Properties predicted by machine learning for real and hypothetical materials (not first-principles results):

SrY2Te4 (P2/m); ML-r2SCAN+rVV10; bulk modulus: 34.7 GPa
Ir(111)/ZrN(110) (rock salt structure) stack; ML-r2SCAN+rVV10 (remark: this method failed a lab check); work of separation: 4.14 J/m²
Bi6IrO12 (No. 146), neutral Bi vacancy, bismuth chemical potential at its upper limit; ML-DFT-r2SCAN; defect formation energy: 3.96 eV
Be5Au on InAlAs2(001); ML-r2SCAN with HSE06 band edges (remark: this method failed a lab check); electron barrier: 0.52 eV
AgSnNbO5 (No. 15); ML-DFT-r2SCAN; energy of formation: -1.91 eV/atom
Sr3EuW2O8 (No. 5); ML-DFT-PBEsol; phonon-limited resistivity at 300 K: 64 μΩ cm
AgCu4BaO8 (No. 119); ML-DFT-r2SCAN; shear modulus: 33.0 GPa
Ag3NbSe2S2 (Cmm2), Mn on Nb's site; ML-r2SCAN+rVV10 with HSE06 band edges (remark: further charges may be stable); transition level above valence band (0/-1): 0.86 eV
PdGe(011) [Pnma] on MgTe2(100) [Pa-3]; ML-r2SCAN+rVV10 with HSE06 band edges (remark: this method failed a lab check); electron barrier: 1.02 eV
CoAl(110) on HfGeO4(112) (scheelite structure); ML-r2SCAN+rVV10 (remark: this method failed a lab check); work of separation: 2.00 J/m²
NbPd3 in contact with Si(001); ML-r2SCAN with HSE06 band edges (remark: this method failed a lab check); electron barrier: 0.56 eV
Dy2Se2S (No. 62), (001) facet; an ML model of the study of adsorption in HSE06+D4 (starting from r2SCAN's structures); adsorption energy of H by HSE06+D4: 0.71 eV
barium zirconium oxide (No. 140), Al dopant on a Zr site; ML-DFT-HSE06 (remark: further charges may be stable); transition level above valence band (0/-1): 0.76 eV
aluminium (No. 225), dilute Mn solute; ML-DFT-r2SCAN; heat of solution from its element: -0.61 eV
YRh5 in contact with Ga2AsP(110); ML-DFT-r2SCAN; interface energy: -0.98 J/m²
Sc3BN (No. 221); ML-r2SCAN, quasi-harmonic to first order; mean linear thermal expansion at 300 K by r2SCAN: 7.2 10⁻⁶/K
SrCaHgF6 (No. 163); ML-r2SCAN+U and HSE06; electronic permittivity: 2.18
RbInO (No. 12), (001) facet, from the bulk band edges; ML-DFT-HSE06; ionization energy: 2.79 eV
Th3AuAsSe (No. 44); ML-DFT-HSE06; predicted band gap: 0.00 eV
KPd2S3 (No. 166); ML-HSE06 with spin-orbit coupling; predicted band gap: 1.76 eV
a-In0.42Ga0.31Zn0.2Si0.07Ox; ML-r2SCAN+rVV10 (remark: a learned potential made the glass); formation energy: -1.91 eV/atom
a-Ti0.35Al0.35Sc0.3Ox; ML-r2SCAN with HSE06's shift (remark: a learned potential made the glass; this method failed a lab check); predicted Tauc gap: 4.38 eV
stannite AZTS, Sr dopant on an Ag site; ML-DFT-HSE06 (remark: further charges may be stable); transition level above valence band (+1/0): 1.32 eV
Zr3Nb2Bi2Sb3P5 (No. 11); ML-DFT-r2SCAN; shear modulus: 56 GPa
Si0.4375Ge0.53125Sn0.03125/Si0.9375Ge0.0625 on Si(110); ML-HSE06 + SOC (remark: this method failed a lab check); electron barrier from the first layer into the second: -0.01 eV
InSb(100) [F-43m]/K2S(111) [Fm-3m] junction; ML-r2SCAN+rVV10 with HSE06 band edges; valence offset (film less substrate): 1.94 eV
orthorhombic antiperovskite Ba3GeO; ML-DFT-r2SCAN; electronic permittivity by r2SCAN: 13.6
N12H10Br4 (No. 2); ML-r2SCAN+rVV10; mean electron mass: 4.8 m_e
In2AsP channel with an amorphous La2O3 dielectric; ML-r2SCAN with hybrid band edges (remark: a learned potential made the glass; this method failed a lab check); electron barrier: 2.87 eV
TiP13Os2Pt9 (No. 81); ML-r2SCAN+rVV10; predicted band gap: 0.00 eV
Ba2Sr2WO7 (No. 1); ML-DFT-HSE06; predicted band gap: 4.40 eV
Sc3Zn7InIr4 (P3121); ML-DFT-r2SCAN; plasma frequency: 3.06 eV